Machine-learning estimates, not calculations

| compound | theory | remark | work of separation [J m-2] |
|---|---|---|---|
| I41md TaP(001) on Fm-3m KCl(100) | surrogate r2SCAN+rVV10 | this method failed a lab check: work of separation | 0.62 |
| lithium bromide (100) on a praseodymium aluminate (01-12) substrate | surrogate r2SCAN+rVV10 | - | 0.77 |
| YAg(100) on a LuIr₂(110) substrate | surrogate r2SCAN+rVV10 | - | 4.46 |
| trinickel phosphide (110) on a LaCu₂(0001) substrate | surrogate r2SCAN+rVV10 | - | 2.55 |
| F-43m TiPtSn(110) on P6222 CrSi2(10-10) | surrogate r2SCAN+rVV10 | - | 3.6 |
| zirconium dihydride (112) on a zirconium(10-10) substrate | surrogate r2SCAN+rVV10 | - | 3.48 |
| PtCoO₂(0001) on a dicobalt silicide (101) substrate | surrogate r2SCAN+rVV10 | - | 5.61 |
| P63/mmc AuSn(10-11) on R-3m AgScO2(01-12) | surrogate r2SCAN+rVV10 | this method failed a lab check: work of separation | 0.9 |
| titanium disilicide (001) [Fddd] on a ScPd₃(111) substrate | surrogate r2SCAN+rVV10 | - | 3.71 |
| copper germanium telluride (121) on a trigonal silica(10-10) substrate | surrogate r2SCAN+rVV10 | this method failed a lab check: work of separation | 1.66 |
| Co₂MnSi(111) on a gallium arsenide (111)B substrate | surrogate r2SCAN+rVV10 | this method failed a lab check: work of separation | 3.08 |
| silver(100) on a SiC₂N₄(100) substrate | surrogate r2SCAN+rVV10 | this method failed a lab check: work of separation | 0.81 |
| platinum manganese (110) on a rubidium hexachloroplatinate (111) substrate | surrogate r2SCAN+rVV10 | this method failed a lab check: work of separation | 0.97 |
| Fm-3m Mg2Sn(110) on P21/c LaVO4(001) | surrogate r2SCAN+rVV10 | - | 0.98 |
| YPt₂(110) on a V₆Si₅(011) substrate | surrogate r2SCAN+rVV10 | - | 3.58 |
| I4/mmm MoSi2(110) on Fd-3m LuIr2(111) | surrogate r2SCAN+rVV10 | - | 4.57 |